Estimates for ideal, clean interfaces

Q: What does ML-predicted r²SCAN+rVV10 give for a P6/mmm YSi$_2$(10$\bar{1}$0)/Pm$\bar{3}$m HfRu(100) junction?
A: The interfacial work of separation is 4.4 J/m2.

Q: What does ML-predicted r²SCAN+rVV10 give for a Pm$\bar{3}$m YZn(110)/C2/c Ta$_2$O$_5$(100) junction (remark: this method failed a lab check: work of separation)?
A: The interfacial work of separation is 1.8 J/m2.

Task: estimate the ML-predicted r²SCAN+rVV10 result for a Fm$\bar{3}$m Pt(110)/Fm$\bar{3}$m K$_2$PdCl$_6$(111) junction (remark: this method failed a lab check: work of separation).
Answer: interfacial work of separation 1.3 J/m2

Task: estimate the ML-predicted r²SCAN+rVV10 result for P63/mmc Hf2S(0001) on P63/mmc Tc(0001).
Answer: interfacial work of separation 4.9 J/m2